Estimates for ideal, clean interfaces

According to surrogate r²SCAN+rVV10, a P6/mmm YCu5(10-10)/Pm-3m ScAl3(100) stack has a work of separation of 2.98 J/m².
At the surrogate r²SCAN+rVV10 level, a Fm-3m ThGe(100)/Pm-3m VIr3(100) stack shows a work of separation of 4.02 J/m².
According to surrogate r²SCAN+rVV10, P-6m2 WN(0001) on P4/mbm KAlF4(102) (remark: this method failed a lab check: work of separation) has a work of separation of 0.57 J/m².
At the surrogate r²SCAN+rVV10 level, an I4/mcm Mo5Si3(101)/R-3c Ga2O3(01-12) stack (remark: this method failed a lab check: work of separation) shows a work of separation of 2.43 J/m².
At the surrogate r²SCAN+rVV10 level, a Fm-3m Pd(100)/Pnma Ni2Ge(100) stack shows a work of separation of 3.42 J/m².
At the surrogate r²SCAN+rVV10 level, R-3 MnTiO3(10-14) on Pca21 HfO2(100) shows a work of separation of 1.85 J/m².
At the surrogate r²SCAN+rVV10 level, a P-4m2 HgCdTe2(001) [zincblende (100)]/P4_2/mnm MgTa2O6(100) stack shows a work of separation of 0.37 J/m².
According to surrogate r²SCAN+rVV10, a Pm-3m RuAl(111)/Fd-3m YNi2(111) stack has a work of separation of 3.91 J/m².
At the surrogate r²SCAN+rVV10 level, an I4/mmm Pa(101)/P2/c ScNbO4(110) stack (remark: this method failed a lab check: work of separation) shows a work of separation of 2.69 J/m².
At the surrogate r²SCAN+rVV10 level, P63/mmc Ti2AlC(0001) on P63/mmc VP(10-10) shows a work of separation of 3.83 J/m².
At the surrogate r²SCAN+rVV10 level, Pm-3m SrHg(110) on R-3m PtTe(0001) shows a work of separation of 1.25 J/m².
At the surrogate r²SCAN+rVV10 level, Cmcm ZrTe5(010) on P6/mmm YSi2(10-11) shows a work of separation of 0.46 J/m².
According to surrogate r²SCAN+rVV10, a P2_1/c SrNb2O6(010)/Fddd Sc2Se3(001) stack has a work of separation of 0.83 J/m².
At the surrogate r²SCAN+rVV10 level, a P6_3/mmc V2GaC(0001)/R-3c IrF3(0001) stack (remark: this method failed a lab check: work of separation) shows a work of separation of 4.66 J/m².
At the surrogate r²SCAN+rVV10 level, a R-3c Ga2O3(0001)/F-43m ZnTe(100) stack shows a work of separation of 0.78 J/m².
At the surrogate r²SCAN+rVV10 level, an I4/mcm CoSn2(110)/P-1 HfZrO4(110) [baddeleyite (110)] stack (remark: this method failed a lab check: work of separation) shows a work of separation of 0.91 J/m².